Surrogate-model predictions

estimated r2SCAN+rVV10 predicts that ThN(100) (Fm-3m) deposited on Li3PO4(100) (Pnma) (remark: this method failed a lab check: work of separation) has a work of separation of 0.8 J/m2. estimated r2SCAN+rVV10 gives P63/mmc Lu(0001) on F-43m CdS(100) (remark: this method failed a lab check: work of separation) a work of separation of 2.7 J/m2. estimated r2SCAN+rVV10 predicts that Fe3Al(100) (Fm-3m) deposited on InGaAs2(112) (P-4m2) [zincblende (110)] (remark: this method failed a lab check: work of separation) has a work of separation of 2.2 J/m2. estimated r2SCAN+rVV10 gives W(100) (Im-3m) deposited on AgInO2(01-12) (R-3m) (remark: this method failed a lab check: work of separation) a work of separation of 3.2 J/m2. estimated r2SCAN+rVV10 predicts that MgO(100) (Fm-3m) deposited on K3As(0001) (P63/mmc) has a work of separation of 0.3 J/m2. estimated r2SCAN+rVV10 gives ErMg(100) (Pm-3m) deposited on Sc2Se3(001) (Fddd) (remark: this method failed a lab check: work of separation) a work of separation of 2 J/m2. estimated r2SCAN+rVV10 predicts that LaPt2(111) (Fd-3m) deposited on Co(0001) (P63/mmc) has a work of separation of 3.2 J/m2. estimated r2SCAN+rVV10 gives IrO2(110) (P42/mnm) deposited on Ru2Si(001) (Pnma) a work of separation of 3.1 J/m2.